Machine-learning estimates, not calculations

ML-r2SCAN+rVV10 predicts that CuI (112̄0) [P6₃mc] covered by Ca₂Si (001) [Pnma] has an interface separation energy of 1.12 J/m². ML-r2SCAN+rVV10 predicts that F-43m AlSb(110) on Fm-3m NaBr(100) has an interface separation energy of 0.26 J/m². ML-r2SCAN+rVV10 predicts that KAgO (110) [I4/mmm] covered by PbSb₂O₆ (101̄1) [P3̄1m] has an interface separation energy of 1.14 J/m². ML-r2SCAN+rVV10 gives Ir(111) on V-ended SrVO3(001) (cubic perovskite structure) (remark: this method has passed no lab check, and failed one on pairs that react) a work of interfacial separation per unit area of 1.76 J/m². ML-r2SCAN+rVV10 predicts that VFeSb (110) [F4̄3m] covered by Au (100) [Fm3̄m] (remark: this method failed a lab check: work of separation) has an interface separation energy of 2.67 J/m². ML-r2SCAN+rVV10 gives Nb₄N₅ (001) [I4/m] covered by Ta₄N₅ (001) [I4/m] an interface separation energy of 2.86 J/m². ML-r2SCAN+rVV10 predicts that P21/m Zn3Mo2O9(001) on I4/m Ga2Te5(100) has an interface separation energy of 0.69 J/m². ML-r2SCAN+rVV10 gives NbAs (001) [I4₁md] covered by Ho (101̄0) [P6₃/mmc] an interface separation energy of 3.63 J/m². ML-r2SCAN+rVV10 predicts that Fm-3m ZrB12(100) on Pm-3m TlCl(110) (remark: this method failed a lab check: work of separation) has an interface separation energy of 0.74 J/m². ML-r2SCAN+rVV10 predicts that Cu (111) [Fm3̄m] covered by TiSi₂ (021) [Cmcm] has an interface separation energy of 2.88 J/m². ML-r2SCAN+rVV10 gives Cu₃VS₄ (110) [P4̄3m] covered by YSi (001) [Cmcm] (remark: this method failed a lab check: work of separation) an interface separation energy of 1.59 J/m². ML-r2SCAN+rVV10 gives Ni₂Si (101) [Pnma] covered by YB₂ (112̄0) [P6/mmm] an interface separation energy of 3.4 J/m². ML-r2SCAN+rVV10 predicts that Bi₂Ir₂O₇ (111) [Fd3̄m] covered by Cu₂GeTe₃ (101) [Imm2] has an interface separation energy of 1.45 J/m². ML-r2SCAN+rVV10 predicts that KPrO₂ (0001) [R3̄m] covered by HgCdTe₂ (100) [P4̄m2] [zincblende (110)] has an interface separation energy of 0.45 J/m². ML-r2SCAN+rVV10 predicts that ZrIr₃ (111) [Pm3̄m] covered by Y₃Ge₄ (001) [Cmcm] has an interface separation energy of 3.36 J/m². ML-r2SCAN+rVV10 predicts that Pm-3m Ba3SnO(110) on P63mc MoN(10-10) has an interface separation energy of 1.02 J/m².